# Approximate values from a learned model for real and hypothetical materials

compound; symmetry; system; method; remark; result
CeK2NpTe4; P2/m; point defect K_{i}, at the defect's most favorable μ limit; ML-r²SCAN+rVV10 with HSE06 band edges; further charges may be stable; formation energy for EF in the middle of the band gap 1.0 eV
Ba2GaNbO6; Fm-3m; point defect H_{i}; ML-HSE06; further charges may be stable; transition level ε(0/+) measured from the VBM 4.0 eV
O2Zr; P21/c; point defect Nb_{Zr}; ML-PBE0; further charges may be stable; transition level ε(0/+) measured from the VBM 3.9 eV
B2BaO6Sr2(102) surface; P21; -; ML-r²SCAN+U; -; E_vac − E_VBM 4.2 eV
2L-Sr2CuO2Cl2; -; -; ML-r²SCAN+rVV10; this method failed a lab check; work of separation 0.33 J/m2
NiAl(110) on ZrSiO4(100) (zircon structure); -; -; ML-r²SCAN+rVV10; this method failed a lab check; work of separation 0.9 J/m2
BiIrS2; R-3m; (01-12) surface; ML-r²SCAN; -; surface energy per unit area 0.6 J/m2
C11H11N3S2; P-1; -; ML-r²SCAN+rVV10; -; predicted bandgap energy 2.5 eV